Estimates, from a fitted model

Columns: ML-estimated Debye temperature [kelvin]; ML-estimated heat conductivity [W/(cm K)]
O11Sb18: 237 0.0229
ZrPIr: 377 0.071
LaPbNiO4: 325 0.0268
W5SnB2: 368 0.195
Sr2Li11Fe3P7: 405 0.0310
CaGe3Pt: 263 0.224
LuNi4Ag: 323 0.314
Nb4S4Te9O: 193 0.0185
P213 Fe0.98Cu0.02Sn: 309 0.067
Ca4Rh5P5: 343 0.129
Al2NbNd (Cmcm, No. 63): 338 0.146
In(GaNi)2: 333 0.66
SrMgFeAs2: 274 0.0224
Ta3Ge: 257 0.116
CuBi2: 151 0.202
CeTaGe3: 275 0.0327